Calculated results with some random noise added

crystal  space group  system  functional  remark  result
α-quartz SiO2  -  Mg substituting for Si paired with a missing O atom  approximate HSE06  -  energy of the -1/-2 transition below the conduction band bottom 2.31 eV
4H-SiC  -  As on Si's site next to Ti on Si's site  approximate HSE06  -  binding energy (positive if they attract) (As_Si(+1) + Ti_Si(-1) → As_Si–Ti_Si(0)) 0.38 eV
wurtzite ZnO  -  1NN complex of the Cl_O substitutional defect with the Cu-on-Zn substitution  approximate HSE06  -  +1/0 thermodynamic level (from VBM) 1.97 eV
tetragonal SrTiO3  I4/mcm  complex of Sc occupying one Ti site and F on the O sublattice at nearest-neighbour separation  approximate HSE06  sensitive to the host's soft mode; the perfect host can distort, which the reference lacks  binding energy of the 0 complex -0.31 eV
anatase TiO2  -  In_Ti–V_Ti pair with charge -5  approximate r2SCAN  The guest and the vacancy have formal charges of one sign, so they may repel, and be kept together only by the definition  long-range migration barrier (along [0 1 0]) 1.7 eV
monoclinic HfO2  -  Zr_Hf-V_Hf complex  approximate HSE06  Zr_Hf–v_Hf(-4) may not be converged; v_Hf(-4) may not be converged  complex binding energy with E_F at the conduction band's bottom 0.01 eV
diamond  -  complex of an O_C substitution and a C vacancy  approximate HSE06  -  binding energy for O_C(-1) + v_C(-1) → O_C–v_C(-2) 3.62 eV
MgO  Fm-3m  Ga_Mg substitutional defect directly beside the N-on-O substitution  approximate HSE06  -  pair binding energy (Ga_Mg(+1) + N_O(-1) → Ga_Mg–N_O(0)) 1.28 eV
wurtzite GaN  P63mc  1NN complex of Sn on the Ga sublattice with a vacancy left by a missing Ga atom  approximate HSE06  -  binding energy of the complex formed via Sn_Ga(+1) + v_Ga(-2) → Sn_Ga–v_Ga(-1) 1.37 eV
InGaZnO4  P2/m  Hf on the In sublattice directly beside an empty Zn lattice site, an ordered alloy  approximate HSE06  the host may rearrange around Hf_In–v_Zn(+2); a lower state of Hf_In–v_Zn(+2) may be missing; the host may rearrange around Hf_In–v_Zn(+1)  depth of the +2/+1 level below the CBM 2.68 eV
β-Ga2O3  -  F substituting for O paired with an extra, interstitial O atom  approximate HSE06  the host may rearrange around F_O–O_i(+1)  complex binding energy for total charge +1 0.21 eV
molybdenite (MoS2)  P63/mmc  N atom occupying a S site paired with substitutional Se on the S sublattice  approximate HSE06  N_S–Se_S(-1) has its parts in two layers  energy gain upon N_S(-1) + Se_S(0) → N_S–Se_S(-1) 0.1 eV
bixbyite In2O3  Ia-3  first-neighbour pair formed by the Mg_In substitutional defect and the V_O defect  approximate HSE06  -  binding energy when E_F lies at the conduction band's bottom 1.2 eV
beta-Si3N4  -  O_N-O_i complex  approximate HSE06  -  energy released by the reaction O_N(+1) + O_i(-1) → O_N–O_i(0) 1.71 eV
Al2O3  R-3c  mobile interstitial H carrying total charge -1, corundum  approximate HSE06  -  migration enthalpy (in all three dimensions) 1.75 eV
silicon  -  complex of Pt replacing a Si atom and a Na atom at an interstitial site  approximate HSE06  -  (+2/+1) level measured from the valence band maximum 0.21 eV
rhombohedral LaAlO3  -  nearest-neighbor pair of a V_Al vacancy and F at an O site  approximate HSE06  -  pair binding energy (F_O(+1) + v_Al(-3) → F_O–v_Al(-2)) 1.08 eV
GeO2  P42/mnm  +3 state of Ta on interstitial sites, rutile  approximate HSE06  -  migration barrier (along [0 0 1]) 2.52 eV
rutile SnO2  -  nearest-neighbor pair of the oxygen vacancy and antimony at a tin site  approximate HSE06  -  binding energy for Sb_Sn(+1) + v_O(+2) → Sb_Sn–v_O(+3) -0.79 eV
HfZrO4  Pc  vacancy left by a missing O atom paired with the La-on-Zr substitution at nearest-neighbour distance, an ordered alloy  approximate HSE06  -  ε(0/-1) measured down from the conduction band edge 1.15 eV
Ti  P63/mmc  vacancy-mediated silicon diffusion, hcp, on Ti's site, paired with a vacancy of Ti  approximate r2SCAN  -  rate-limiting migration barrier (within the (0 0 1) plane) 1.39 eV
hafnon, HfSiO4  -  F on O's site next to interstitial H  approximate HSE06  the host may rearrange around F_O–H_i(-2); some electrons of F_O–H_i(-4) may be the host's own  transition level for -2/-4 relative to the VBM 6.36 eV
GaAs  F-43m  Cl_int with charge +1, zinc-blende  approximate HSE06  -  migration barrier (in all three dimensions) 1.34 eV
rock-salt TiC  -  Pd(Ti) diffusing via V(Ti)  approximate r2SCAN  The search reached its limit of time before it had tried every likely hop, so a lower path is likelier than usual; The C atoms round a vacancy of Ti can bond to each other in many ways, of which a search meets only some  migration energy (in all three dimensions) 6.68 eV